Machine-learning estimates, not calculations

| Compound | Theory | Remark | Work of separation W_sep [J/m2] |
|---|---|---|---|
| cubic ScSe (100)/tetragonal HgI₂ (001) | ML-r²SCAN+rVV10 | this method failed a lab check: work of separation | 0.84 |
| tetragonal Ta₅Si₃ (211)/hexagonal Hf (0001) | ML-r²SCAN+rVV10 | - | 4.07 |
| cubic ZnTe (100)/cubic InP (100) | ML-r²SCAN+rVV10 | - | 1.64 |
| cubic NdZn (100)/trigonal MgCl₂ (0001) | ML-r²SCAN+rVV10 | this method failed a lab check: work of separation | 0.3 |
| rhombohedral Ga₂O₃ (011̄2)/orthorhombic YAlO₃ (100) | ML-r²SCAN+rVV10 | - | 1.49 |
| I41/amd Sn(101) on P4/nmm LaOF(100) | ML-r²SCAN+rVV10 | this method failed a lab check: work of separation | 0.66 |
| cubic CuS₂ (110)/orthorhombic NbB (010) | ML-r²SCAN+rVV10 | - | 4.05 |
| tetragonal CoPt (001)/tetragonal Fe₂B (211) | ML-r²SCAN+rVV10 | - | 4.46 |
| Cmmm Nb5B6(010) on Fm-3m YSe(100) | ML-r²SCAN+rVV10 | - | 2.03 |
| cubic Ag (111)/cubic PdAs₂ (111) | ML-r²SCAN+rVV10 | - | 1.83 |
| cubic LaNi₂ (100)/cubic ScPd₃ (100) | ML-r²SCAN+rVV10 | - | 3.11 |
| cubic SrHg (100)/orthorhombic BaPd (010) | ML-r²SCAN+rVV10 | - | 1.07 |